Calculated results with some random noise added

Formula & System & Functional & Result \\
\hline
GaN & H–Ca defect pair (H$_{i}$–Ca$_{Ga}$) & approximate HSE06 & binding energy (positive if they attract) (Ca_Ga(0) + H_i(+1) → Ca_Ga–H_i(+1)) 1.64 eV \\
ferroelectric orthorhombic HfO$_{2}$ & Zr–Sc defect pair (Zr$_{Hf}$–Sc$_{Hf}$) & approximate HSE06 & binding energy (positive if they attract) (between neutral defects) -0.2 eV \\